According to ML-HSE06 hybrid DFT, the (001) F8 Na2 Pd1 Sn1 surface (P-1, triclinic) (from the bulk band edges) has a VBM depth below vacuum of 8.0 eV.
At the ML-HSE06 hybrid DFT level, the (010) Al1 Ba3 Bi1 O6 surface (P2_1/c, monoclinic) (from the bulk band edges) shows a VBM depth below vacuum of 3.5 eV.
According to ML-HSE06 hybrid DFT, the (001) Br3 Ca5 F1 O12 surface (P-1, triclinic) (from the bulk band edges) has a VBM depth below vacuum of 7.2 eV.
According to ML-r2SCAN+U, the (02-21) F6 Pt1 Zn1 surface (R-3, rhombohedral) (from the bulk band edges) has a VBM depth below vacuum of 9.4 eV.